Approximate values from a learned model for known or invented materials

[ML-r2SCAN+rVV10 with HSE06 band edges] Ga2AlP3 (space group I-4m2), Ga vacancy (remark: further charges may be stable): (0/-) thermodynamic transition level above the valence band edge = 0.78 eV